Estimated by a model fitted to DFT

Vanadium in an interstitial position next to Hf-site Sc in monoclinic hafnium dioxide [P2$_{1}$/c] was studied in ML-predicted HSE06, where its complex binding energy for Fermi level at the host's own trapped hole's level (> 0 is attractive) equals 0.53 eV. Within ML-predicted HSE06, S on C's site next to Te on C's site in 4H-SiC [P63mc] is found to have a binding energy with pair and constituents neutral of 0.2 eV. Within ML-predicted r2SCAN, diffusing Br interstitials in the -1 charge state in WS2 [P63/mmc] (bulk 2H) is found to have an energy barrier for diffusion (excluding formation) of 1.02 eV. Si in place of one Sr atom beside Mo in place of one Ti atom in antiferrodistortive SrTiO3 was studied in ML-predicted HSE06, where its binding energy (positive if they attract) (Mo_Ti(0) + Si_Sr(0) → Mo_Ti–Si_Sr(0)) equals 0.12 eV. Within ML-HSE06, migration of interstitial C in HfSiO4 [I41/amd] (zircon-type, charge 0) is found to have a migration barrier of 1.77 eV. The W_In-Ni_i pair in c-In2O3 was studied in ML-predicted HSE06, where its binding energy at E_F = the conduction band's bottom equals 0.53 eV. Fe on Al's site next to Ge on Al's site in wurtzite AlN [P63mc] was studied in ML-estimated HSE06, where its binding energy evaluated at the valence band's top equals -0.42 eV. A complex of substitutional beryllium on the silicon sublattice and a V_Si vacancy in ZrSiO4 [I41/amd] was studied in ML-predicted HSE06 (remark: shallow levels aren't counted), where its 0/-1 level, VBM-referenced equals 1.83 eV. Within ML-HSE06, interstitial H next to interstitial K in silicon is found to have a binding energy (positive if they attract) (H_i(+1) + K_i(+1) → H_i–K_i(+2)) of -0.25 eV. Within estimated HSE06, Sb occupying one C site adjacent to an interstitial Ni atom in diamond (C) (remark: shallow levels aren't counted) is found to have a transition level above valence band (+1/0) of 2.8 eV. Within ML-predicted HSE06, the Ag_Ga substitutional defect in the first coordination shell of the In-on-Ga substitution in zinc-blende GaP (remark: shallow levels aren't counted) is found to have a ε(0/-1) above the valence band maximum of 0.31 eV. Within ML-estimated HSE06, a single Sn atom replacing Ga directly beside the Mo-on-Ga substitution in hexagonal GaN is found to have a binding energy (attraction positive) for Mo_Ga(+3) + Sn_Ga(+1) → Mo_Ga–Sn_Ga(+4) of -1.45 eV.